A fitted model's guesses for real and hypothetical materials.

[ML-r²SCAN] Cr-doped W at 550 K: free energy change per solute atom on segregation from the bulk to grain boundaries = -0.63 eV